Predictions of a model fitted to DFT for possibly hypothetical materials (not first-principles results):

[ML-hybrid DFT (HSE06)] AgGaSiS4 [I-4], Sn on Ga's site (remark: further charges may be stable): trap level E_t − E_v (0/-1) = 2.21 eV
[ML-r²SCAN+rVV10 with HSE06 band edges] triclinic BeP2Zn2 [No. 1], lithium-for-zinc substitution (Li_Zn) (remark: further charges may be stable): trap level E_t − E_v (0/-1) = 0.00 eV
[ML-r²SCAN with HSE06 band edges] monoclinic AgO9PaSnSr2 [No. 15], vacancy on the silver sublattice (V_Ag) (remark: further charges may be stable): trap level E_t − E_v (0/-1) = 1.54 eV
[ML-r²SCAN+rVV10 with HSE06 band edges] MgZnSn2As4 [I-4], C on As's site (remark: further charges may be stable): trap level E_t − E_v (0/-1) = 0.00 eV
[ML-DFT (r2SCAN)] monoclinic zirconium(IV) oxide [No. 14], magnesium-for-zirconium substitution (Mg_Zr) (remark: further charges may be stable): trap level E_t − E_v (0/-1) = 0.93 eV
[ML-hybrid DFT (HSE06)] BaMoO4 [I41/a], N on O's site (remark: further charges may be stable): trap level E_t − E_v (0/-1) = 2.57 eV
[ML-hybrid DFT (HSE06)] hexagonal cadmium(II) telluride [No. 186], antimony-for-tellurium substitution (Sb_Te) (remark: further charges may be stable): trap level E_t − E_v (0/-1) = 0.40 eV
[ML-hybrid DFT (HSE06)] BeSiAs2 [I-42d], Ag on Be's site (remark: further charges may be stable): trap level E_t − E_v (0/-1) = 0.21 eV